Surrogate-model predictions

With ML-predicted r2SCAN+rVV10, we obtain for the Zr2InN (0001)/Mo (111) interface a work of separation of 3.91 J/m². Calculations on I41md NbAs(001) on Cmc21 Bi2SiO5(100) with ML-predicted r2SCAN+rVV10 (remark: this method failed a lab check: work of separation) yield a work of separation of 3.49 J/m². Calculations on the CdO (100)/AgAlTe2 (101) interface with ML-predicted r2SCAN+rVV10 yield a work of separation of 1.11 J/m². With ML-predicted r2SCAN+rVV10, we obtain for Cu (111) on top of Ta-terminated TaB2 (0001) (remark: this method has passed no lab check, and failed one on pairs that react) a work of separation of 4.39 J/m². With ML-predicted r2SCAN+rVV10, we obtain for the Nb (100)/TiTe2 (0001) interface a work of separation of 2.14 J/m². Calculations on P6/mmm YbSi2(10-11) on R-3c LaCuO3(11-20) with ML-predicted r2SCAN+rVV10 yield a work of separation of 4.36 J/m². Calculations on Pcca BiGaO3(001) on 4H SiC(11-20) with ML-predicted r2SCAN+rVV10 yield a work of separation of 2.18 J/m². Calculations on the Zr3AlN (001)/ScSi (001) interface with ML-predicted r2SCAN+rVV10 yield a work of separation of 2.37 J/m². With ML-predicted r2SCAN+rVV10, we obtain for Fd-3m NdPt2(110) on P42/n Zr3Si(110) a work of separation of 3.99 J/m². Calculations on the CoPt (001)/CuMnAs (100) interface with ML-predicted r2SCAN+rVV10 yield a work of separation of 3.74 J/m². Calculations on Pm-3m ScPt3(110) on Immm Sr2PdO3(001) with ML-predicted r2SCAN+rVV10 (remark: this method failed a lab check: work of separation) yield a work of separation of 1.75 J/m². With ML-predicted r2SCAN+rVV10, we obtain for the Au (110)/Be (10-11) interface a work of separation of 2.96 J/m². Calculations on Fm-3m Al(100) on C2 Ni5Ge3(110) with ML-predicted r2SCAN+rVV10 yield a work of separation of 2.83 J/m². Calculations on P63/mmc Ho(0001) on C2/m TaTe2(20-1) with ML-predicted r2SCAN+rVV10 yield a work of separation of 1.98 J/m². With ML-predicted r2SCAN+rVV10, we obtain for the PtIn2 (110)/Hf2N2S (0001) interface (remark: this method failed a lab check: work of separation) a work of separation of 0.95 J/m². Calculations on the Cu3Au (111)/CoB (001) interface with ML-predicted r2SCAN+rVV10 yield a work of separation of 3.27 J/m². With ML-predicted r2SCAN+rVV10, we obtain for the ErAs (100)/MgAg (111) interface a work of separation of 1.35 J/m². With ML-predicted r2SCAN+rVV10, we obtain for the ZnSe (110)/Ba3As2O8 (01-12) interface a work of separation of 0.91 J/m². Calculations on the WSi2 (101)/InGaAs2 (100) [zincblende (110)] interface with ML-predicted r2SCAN+rVV10 (remark: this method failed a lab check: work of separation) yield a work of separation of 1.47 J/m². Calculations on Cmcm Pd3S(111) on Pm-3m TmIn3(100) with ML-predicted r2SCAN+rVV10 yield a work of separation of 3.13 J/m². With ML-predicted r2SCAN+rVV10, we obtain for P6222 NbGe2(10-10) on Imma BaPbO3(121) (remark: this method failed a lab check: work of separation) a work of separation of 3.26 J/m². Calculations on the CuInO2 (11-20)/cubic GaN (110) interface with ML-predicted r2SCAN+rVV10 yield a work of separation of 1.4 J/m². Calculations on Pm-3m TmIn3(110) on Fm-3m CaTe(100) with ML-predicted r2SCAN+rVV10 (remark: this method failed a lab check: work of separation) yield a work of separation of 0.73 J/m². Calculations on the bcc W (110)/Be2C (111) interface with ML-predicted r2SCAN+rVV10 (remark: this method failed a lab check: work of separation) yield a work of separation of 1.88 J/m². With ML-predicted r2SCAN+rVV10, we obtain for the ScRh3 (100)/FeS2 (100) interface (remark: this method failed a lab check: work of separation) a work of separation of 2.95 J/m². Calculations on the Ti2C (100)/Ba3In2O6 (001) interface with ML-predicted r2SCAN+rVV10 (remark: this method failed a lab check: work of separation) yield a work of separation of 2.82 J/m². Calculations on the CaAg (111)/monoclinic MoO2 (10-1) interface with ML-predicted r2SCAN+rVV10 yield a work of separation of 1.91 J/m². With ML-predicted r2SCAN+rVV10, we obtain for Fe (110) on top of TaSi2 (11−21) (remark: this method has passed no lab check, and failed one on pairs that react) a work of separation of 4.14 J/m². With ML-predicted r2SCAN+rVV10, we obtain for the Pb (111)/Zn (0001) interface a work of separation of 1.01 J/m². Calculations on P4/nmm ZrSiSe(001) on Fm-3m Cs2PbCl6(100) with ML-predicted r2SCAN+rVV10 (remark: this method failed a lab check: work of separation) yield a work of separation of 0.19 J/m². Calculations on the Al (111)/KBr (110) interface with ML-predicted r2SCAN+rVV10 (remark: this method failed a lab check: work of separation) yield a work of separation of 0.29 J/m². Calculations on the PtSi (101)/Hf3Al3C5 (0001) interface with ML-predicted r2SCAN+rVV10 yield a work of separation of 3.25 J/m².